Estimates for ideal, clean interfaces

Formula	Theory	Remark	Result
Sc(0001) on Co-terminated CoSi(111)	surrogate r2SCAN+rVV10	this method has passed no lab check, and failed one on pairs that react	work of interfacial separation per unit area 3.78 J/m²
hexagonal YSi2(11-20)/monoclinic Te2O5(10-1) interface	surrogate r2SCAN+rVV10	this method failed a lab check: work of separation	interface separation energy 2.79 J/m²
tetragonal Ta2Ni(211)/tetragonal NbP(101) interface	surrogate r2SCAN+rVV10	-	interface separation energy 4.61 J/m²
Fm-3m KF(100) on I4/mmm Sr2ZnN2(001)	surrogate r2SCAN+rVV10	-	interface separation energy 0.96 J/m²
orthorhombic CaAg(010)/cubic PtSn2(111) interface	surrogate r2SCAN+rVV10	-	interface separation energy 1.69 J/m²
orthorhombic SrCaSn(100)/trigonal Li2ZrF6(10-10) interface	surrogate r2SCAN+rVV10	-	interface separation energy 0.52 J/m²
hexagonal MnAs(10-10)/monoclinic NbSb2(20-1) interface	surrogate r2SCAN+rVV10	-	interface separation energy 1.22 J/m²
Fm-3m YB12(111) on P4/mbm Nb3Si2(110)	surrogate r2SCAN+rVV10	-	interface separation energy 5.1 J/m²
Al(001) on Li2SiO3(100)	surrogate r2SCAN+rVV10	this method failed a lab check: a work of adhesion's change between two substrates	work of interfacial separation per unit area 0.47 J/m²
tetragonal Nb4N5(100)/orthorhombic P(010) interface	surrogate r2SCAN+rVV10	this method failed a lab check: work of separation	interface separation energy 1.05 J/m²
Pm-3m Ni3Ge(100) on Cmcm ZrSi2(021)	surrogate r2SCAN+rVV10	-	interface separation energy 4.81 J/m²
Ta(110) on Al-ended Ta2AlC(0001) (211 MAX structure)	surrogate r2SCAN+rVV10	this method has passed no lab check, and failed one on pairs that react	work of interfacial separation per unit area 4.39 J/m²